Machine-learning estimates, not calculations

We ran ML-estimated hybrid DFT (HSE06) on Sn on Ge's site next to interstitial Na in rutile GeO2 (P42/mnm) and found that its binding energy of the complex ((Sn_Ge–Na_i)^+ from Sn_Ge^0 + Na_i^+, isolated defects minus complex) is 0.05 eV.

When a pair made of a N interstitial defect and a N interstitial defect (N_i–N_i) in baddeleyite-type HfO2 is calculated with ML-predicted hybrid DFT (HSE06), the binding energy of the complex (neutral pair from neutral constituents, isolated defects minus complex) is 1.87 eV.

We ran ML-hybrid DFT (HSE06) on Ca on Zr's site next to Cu on Zr's site in monoclinic ZrO2 (P21/c) and found that its binding energy of the complex ((Ca_Zr–Cu_Zr)^- from Ca_Zr^0 + Cu_Zr^-, isolated defects minus complex) is 1.22 eV.

When a pair made of a Re dopant on a La site and a Ti dopant on a La site (Re_La–Ti_La) in A-La2O3 is calculated with surrogate hybrid DFT (HSE06), the binding energy of the complex (Fermi level at the conduction band minimum, isolated defects minus complex) is 0.1 eV.